# A fitted model's guesses

compound; space group; functional; result
Sr3Ga2SnGe3O14; P321; ML-r2SCAN meta-GGA; average volume per atom 14 A^3/atom
Zn2HfGeO6; Cmce; ML-r2SCAN+rVV10; VB1–VB2 splitting 0.05 eV
tetragonal Rh₂AuBe; P4/mmm; ML-r2SCAN meta-GGA; K/μ 2.8
monoclinic Ba₅Sc₃Mn₃In₁₆; C2/m; ML-r2SCAN meta-GGA; second-order elastic constant C33 81 GPa